Predictions of a model fitted to DFT for real and hypothetical materials

| compound | space group | theory | density ρ [g/cc] |
|---|---|---|---|
| Zr$_{12}$V$_{3}$Ga$_{2}$Fe$_{26}$Sb$_{2}$ | Cm, no. 8 | ML-DFT (r2SCAN) | 7.6 |